crystal  symmetry  case  theory  remark  result
orthorhombic CuZnTaPo4  I222, No. 23  neutral Po vacancy, polonium-rich environment  ML-r2SCAN+rVV10  -  defect formation energy 2.46 eV
tetragonal CsCeTe4(211) surface  P4/nbm, No. 125  -  ML-r2SCAN+rVV10  -  surface formation energy 0.44 J m-2
Ca3Al4PtN6  I4/m  -  ML-DFT (r2SCAN)  -  bulk elastic modulus 141 GPa
Ta(110)/TaSi2(0001) interface  -  -  ML-r2SCAN+rVV10  this method failed a lab check  separation work 5.13 J m-2
monoclinic CuMgAlTe3  P21/c, No. 14  -  ML-r2SCAN+rVV10  -  effective mass of holes 0.92 m0
monoclinic SrBiF5  C2/c, No. 15  -  ML-hybrid DFT (HSE06)  -  electronic dielectric constant 2.53
trigonal Na2Al2InGa3Te8  P3m1, No. 156  -  ML-r2SCAN+rVV10  -  bulk elastic modulus 27.1 GPa
monoclinic Sc2AlGe(100) surface  P21/m, No. 11  -  ML-DFT (r2SCAN)  -  electron work function 3.00 eV
tetragonal HfV5Pd4C4  P4/mmm, No. 123  -  ML-DFT (r2SCAN)  -  Drude plasma frequency calculated with r2SCAN 3.27 eV
triclinic Fe4S3Si(1-31) surface  P-1, No. 2  -  an ML model of the study of adsorption in HSE06 (starting from r2SCAN's structures)  -  HSE06-calculated hydrogen adsorption energy ΔE_H -0.14 eV
HgCd3S4  I-42m  -  ML-DFT (r2SCAN)  -  ε_elec from r2SCAN 6.24
crystalline WN–ZrO2 interface  -  -  ML-DFT (r2SCAN)  a learned potential made the glass; this method failed a lab check  effective metal work function 3.96 eV
orthorhombic BaZnIn3SeF7  C2221, No. 20  -  ML-DFT (r2SCAN)  -  electronic dielectric constant 4.34
GaTe monolayer/TiS2  -  -  ML-r2SCAN+rVV10 with HSE06 band edges  this method failed a lab check  electron injection barrier 1.81 eV
amorphous Se0.55As0.39In0.06  -  -  ML-r2SCAN with HSE06's shift  a learned potential made the glass; this method failed a lab check  estimated Tauc bandgap E_g 1.45 eV
amorphous Se0.44Sb0.17Si0.15S0.13Ge0.11  -  -  an ML model of a learned potential  -  density ρ 3.91 g/cm3
DyZrHg2  Fm-3m  neutral Hg vacancy, Hg-rich  ML-DFT (r2SCAN)  -  defect formation energy 1.53 eV
monoclinic KCaPSe4  P21/m, No. 11  -  ML-r2SCAN+rVV10  -  estimated electronic band gap 1.81 eV
tetragonal CrV2O4  I41md, No. 109  -  ML-r2SCAN+U  -  modulus of rigidity (G) 83 GPa
C12H12Cl2CdN2S2  P-1  -  ML-r2SCAN+rVV10  -  estimated electronic band gap 3.02 eV
orthorhombic KNaReH9(001) surface  Pnma, No. 62  from the bulk band edges  ML-DFT (r2SCAN)  -  valence band maximum below the vacuum level 6.77 eV
triclinic W3Cr3Bi2O16  P1, No. 1  -  ML-r2SCAN+U  -  effective mass of holes 6.3 m0
monoclinic TaSb2(20-1) contact on chalcopyrite MgGeAs2(101)  -  -  ML-r2SCAN+rVV10 with HSE06 band edges  this method failed a lab check  electron injection barrier 0.95 eV
tetragonal ScPd14Cu  P4/mmm, No. 123  -  ML-DFT (r2SCAN)  -  free-carrier plasma frequency 4.54 eV